Values estimated by a neural network for materials that may not exist (not calculations).

Calculations on a ScN(100)/GeSe(100) stack with ML-r2SCAN+rVV10 with HSE06 band edges yield a valence offset (film less substrate) of -0.3 eV.
With ML-r2SCAN+rVV10 with HSE06 band edges, we obtain for Fm-3m CdO(100) on F-43m InP(110) a valence offset (film less substrate) of -1.1 eV.
Calculations on I-42d AgAlTe2(110) on I-42d ZnSnP2(110) with ML-r2SCAN+rVV10 with HSE06 band edges yield a valence offset (film less substrate) of -0.1 eV.
With ML-r2SCAN+rVV10 with HSE06 band edges, we obtain for a CaMg<sub>2</sub>Sb<sub>2</sub>(0001)/CaMg<sub>2</sub>As<sub>2</sub>(10-11) stack a valence offset (film less substrate) of 0.5 eV.
Calculations on an InGaZnO<sub>4</sub>(11-20)/PbS(111) stack with ML-r2SCAN+rVV10 with HSE06 band edges yield a valence offset (film less substrate) of -2.5 eV.
Calculations on a CaS(100)/SrF<sub>2</sub>(110) stack, lattice match 2 with ML-r2SCAN+rVV10 with HSE06 band edges yield a valence offset (film less substrate) of 4.9 eV.
Calculations on a BaTiF<sub>6</sub>(11-20)/HfS<sub>2</sub>(0001) stack with ML-r2SCAN+rVV10 with HSE06 band edges yield a valence offset (film less substrate) of -3.9 eV.
With ML-r2SCAN+rVV10 with HSE06 band edges, we obtain for a MgCl<sub>2</sub>(0001)/Ca<sub>2</sub>MgN<sub>2</sub>(110) [I4/mmm] stack a valence offset (film less substrate) of -5.5 eV.